Calculated results with some random noise added

[approximate HSE06] monoclinic ZrO2 in P21/c, substitutional Si on the Zr site adjacent to a single Si atom replacing Zr (remark: some electrons of Si_Zr–Si_Zr(-2) may be the host's own): position of the 0/-2 level above the VBM = 4.52 eV
[approximate HSE06] sinoite (Si2N2O), single O vacancy in the first coordination shell of the O vacancy (remark: v_O–v_O(+4) may not be converged): ε(+4/+2) above the valence band maximum = 0.26 eV
[approximate HSE06] wurtzite AlN, Ga on Al's site next to a vacancy of N: transition level above valence band (0/-1) = 4.08 eV
[approximate HSE06] monoclinic HfO2, Ta at a Hf site paired with a N_i interstitial (remark: Ta_Hf–N_i can rearrange into a lower defect; N_i(-3) can rearrange into a lower defect; the host may rearrange around N_i(-3); N_i can rearrange into a lower defect): binding energy (positive if they attract) (Fermi level at the conduction band's bottom) = -0.21 eV
[approximate HSE06] wurtzite GaN in P63mc, Sc_Ga-Li_i pair: Fermi-level-dependent binding energy at the valence band's top = 0.36 eV
[approximate HSE06] crystalline InGaZnO4, with Ga and Zn ordered in rows, Li-on-Zn substitution paired with substitutional Mg on the Zn site at nearest-neighbour distance: energy released by the reaction Li_Zn(+1) + Mg_Zn(0) → Li_Zn–Mg_Zn(+1) = -0.08 eV
[approximate r2SCAN] SiC in P63mc, vacancy-assisted Ge on Si sites (with V_Si) in the 0 charge state, 4H, unpaired electrons: 2: diffusion barrier (at least along [2 1 0]) = 4.68 eV
[approximate HSE06] β-Ga2O3 in C2/m, Li substituting for Ga: thermodynamic charge transition level (+1/0) from the valence band = 1.06 eV
[approximate HSE06] cuprite (Cu2O), nearest-neighbor pair of a Mg atom occupying a Cu site and Cl substituting for O (remark: Cl_O–Mg_Cu can rearrange into a lower defect): fixed-charge binding energy for Cl_O(+1) + Mg_Cu(+1) → Cl_O–Mg_Cu(+2) = -0.29 eV
[approximate r2SCAN] germanium, interstitial Ag [+1]: diffusion barrier (in all three dimensions) = 0.1 eV
[approximate HSE06] 2H-WS2, Re on W's site next to a vacancy of W (remark: the donor level of Re_W is probably too deep): energy gain upon Re_W(0) + v_W(-2) → Re_W–v_W(-2) = 1.24 eV
[approximate HSE06] anatase TiO2, N_O substitutional defect directly beside the N-on-O substitution (remark: a level of N_O–N_O may be missing): binding energy of the complex formed via N_O(-1) + N_O(-1) → N_O–N_O(-2) = 0.03 eV